Estimated by a model fitted to DFT

We ran surrogate HSE06 on a nearest-neighbor pair of interstitial C and a Si atom occupying an O site in alpha-quartz SiO2 (P3221) and found that its binding energy evaluated at mid-gap is 4.39 eV.